Surrogate-model predictions

ML-hybrid DFT (HSE06) gives the Mn–Zn complex (Mn_Zn–Znᵢ) in zinc oxide (remark: shallow levels aren't counted) a (2+/1+) level relative to the valence band maximum of 2.15 eV.

ML-hybrid DFT (HSE06) gives the La–vacancy complex (LaHf–VHf) in monoclinic hafnium oxide (remark: shallow levels aren't counted) a (1-/3-) level relative to the valence band maximum of 2.14 eV.

ML-hybrid DFT (HSE06) predicts that the Hf–Mn complex (Hf_Si–Mnᵢ) in β-silicon nitride (space group P6₃/m) has a pairing energy (> 0 is attractive) for Hf_Si[0] + Mnᵢ[3+] ⇌ (Hf_Si–Mnᵢ)[3+] of 0.35 eV.

ML-estimated hybrid DFT (HSE06) predicts that the Sc–Y complex (ScAl–YAl) in aluminum nitride has a pairing energy (> 0 is attractive) for Sc_Al[0] + Y_Al[0] + e⁻ ⇌ (Sc_Al–Y_Al)[1-] of 0.06 eV.

ML-estimated hybrid DFT (HSE06) predicts that W interstitial migration in zinc selenide (charge state 0) has a migration barrier of 1.18 eV.

surrogate hybrid DFT (HSE06) predicts that S migration by the vacancy mechanism in ZrSiO4 (space group I41/amd) (zircon-type, on O's site, paired with a vacancy of O, charge 0) has a migration barrier of 4.14 eV.

surrogate hybrid DFT (HSE06) gives the I–vacancy complex (ISi–VSi) in zinc blende SiGe (alloy with ordered site occupancy) (remark: shallow levels aren't counted) a (1+/0) level relative to the valence band maximum of 0.35 eV.

ML-estimated hybrid DFT (HSE06) predicts that a pair made of a Mo dopant on a W site and vanadium at an interstitial site in tungstenite (tungsten disulfide) (space group P6₃/mmc) (remark: shallow levels aren't counted) has a (1+/0) level relative to the valence band maximum of 1.18 eV.